None of the values below was calculated or measured; each is a machine-learned estimate of what the named method would yield. Some random noise has been added.

For an interface between PdSi (MnP type) and Si(110) containing an interstitial chlorine atom (remark: an idealized interface), the segregation energy expected from surrogate r2SCAN meta-GGA is -2.79 eV.
The predicted interfacial dopant segregation energy for beryllium on a host lattice site at an interface site in the Zr2Si (relaxed from COD 2310931)/SiGe(110) stack (remark: an idealized interface), using surrogate r2SCAN meta-GGA, is -1.19 eV.
As for one nickel atom in an interstitial position placed at the Ti2Ga3-on-Si(111) interface (remark: an idealized interface), the interfacial dopant segregation energy with surrogate r2SCAN meta-GGA comes out at -1.4 eV.
For a system consisting of an extra cobalt atom between lattice sites at the junction of Y5Si3 and Ge(001) (remark: an idealized interface), the surrogate r2SCAN meta-GGA segregation energy per atom (most stable interface position minus a position inside the semiconductor) is -1.93 eV.
In the case of CaSi on Ge(110) with interstitial molybdenum at the interface (remark: an idealized interface), the energy of segregation (dopant at the optimal interface site minus dopant in the semiconductor) from surrogate r2SCAN meta-GGA is -1.13 eV.
Here the segregation energy (energy change on moving the dopant from inside the semiconductor to its most stable interface site) for the S_Si substitutional defect sitting between the Y film and the Si(110) surface (remark: an idealized interface) is given by surrogate r2SCAN meta-GGA as -2.5 eV.
In the case of a single phosphorus atom replacing Si sitting between the ZrVSi film and the SiGe(001) surface (remark: an idealized interface), the segregation energy from surrogate r2SCAN meta-GGA is -1.00 eV.
[surrogate r2SCAN meta-GGA] The best-site segregation energy for bismuth occupying one Si site at the interface that SiGe(110) forms with Tm (hcp) (remark: an idealized interface) is -1.3 eV.
With exchange and correlation described by surrogate r2SCAN meta-GGA, the interfacial dopant segregation energy for one palladium atom in an interstitial position at an interface site in the Cr3Si/Si(001) stack (remark: an idealized interface) is -1.19 eV.
What does surrogate r2SCAN meta-GGA give for the dopant segregation energy (best interface site relative to the semiconductor interior, negative if the interface is preferred) of one scandium atom in an interstitial position at the interface of Si(001) with an overlayer of Sn (remark: an idealized interface)? -2.2 eV.
